Output of a DFT surrogate

compound  space group  method  remark  result
amorphous Si89Nb11 oxynitride with 13% N  -  ML-r²SCAN  a learned potential made the glass  static dielectric constant 5.23
Mg5Sc2Se5O3  P-4m2  ML-r2SCAN+rVV10  -  hole mass 0.88 m_e